Compound	Theory	Remark	Estimated Tauc gap [eV]
glassy Te49Ga27As24	ML-r2SCAN with HSE06's shift	a learned potential made the glass; this method failed a lab check	0.85
amorphous Al86Zr14 oxide	ML-r2SCAN with HSE06's shift	a learned potential made the glass; this method failed a lab check	5.63